Surrogate-model predictions

{"compound": "P6/mmm YB2(10-11)/Cmcm BaPd(010) stack", "method": "ML-r2SCAN+rVV10", "work of separation [J m-2]": 1.06}
{"compound": "Imma Ca3GeO(121)/P42/mnm SnO2(100) stack", "method": "ML-r2SCAN+rVV10", "work of separation [J m-2]": 1.94}
{"compound": "P-3m1 Ta2C(01-11) on F-43m TiPtSn(110)", "method": "ML-r2SCAN+rVV10", "remark": "this method failed a lab check: work of separation", "work of separation [J m-2]": 3.11}
{"compound": "Co(0001) on CoSi2(110) (fluorite structure)", "method": "ML-r2SCAN+rVV10", "remark": "this method has passed no lab check, and failed one on pairs that react", "work of separation [J m-2]": 4.3}
{"compound": "C2/m NbTe2(20-1)/Pnnm FeP2(010) stack", "method": "ML-r2SCAN+rVV10", "remark": "this method failed a lab check: work of separation", "work of separation [J m-2]": 0.54}
{"compound": "Im-3m Na(111)/Fd-3m Mg2GeO4(111) stack", "method": "ML-r2SCAN+rVV10", "remark": "this method failed a lab check: work of separation", "work of separation [J m-2]": 2.08}
{"compound": "Pm-3m HoRh(100)/Pm-3m ZrIr3(110) stack", "method": "ML-r2SCAN+rVV10", "work of separation [J m-2]": 4.91}
{"compound": "Pm-3m Fe4N(111)/Pm-3m ErMg(100) stack", "method": "ML-r2SCAN+rVV10", "work of separation [J m-2]": 3.34}
{"compound": "Cmcm Fe3Al2Si4(001)/R-3m RbHoS2(0001) stack", "method": "ML-r2SCAN+rVV10", "remark": "this method failed a lab check: work of separation", "work of separation [J m-2]": 0.35}
{"compound": "Fm-3m Ag(111) on Fm-3m Cu(110)", "method": "ML-r2SCAN+rVV10", "work of separation [J m-2]": 2.69}
{"compound": "I4/mmm ZrH2(112)/Pm-3m VTc(110) stack", "method": "ML-r2SCAN+rVV10", "work of separation [J m-2]": 3.1}
{"compound": "P6/mmm SrAg5(10-10)/P3121 BaZnO2(10-10) stack", "method": "ML-r2SCAN+rVV10", "remark": "this method failed a lab check: work of separation", "work of separation [J m-2]": 1.56}